F on Se's site in RhPSe (space group P213) was studied in ML-r2SCAN with HSE06 band edges (remark: further charges may be stable), where its transition level above valence band (+1/0) equals 1.5 eV.